Machine-learning estimates, not calculations

With surrogate r2SCAN+rVV10, we obtain for F-43m SiGe(110) on F-43m GaP(110) a work of separation of 2.62 J/m². Calculations on orthorhombic strontium zirconate (001) covered by fcc silver(110) with surrogate r2SCAN+rVV10 (remark: this method failed a lab check: work of separation) yield a work of separation of 0.97 J/m².